Sr10Si12Ag6Sn17Au5 in P-3m1 was studied in ML-DFT (r2SCAN), where its interband ε_2 at 1.5 eV equals 18.7.